ML-DFT-r2SCAN gives V4C3 in Cmcm a stiffness coefficient c33 of 527 GPa.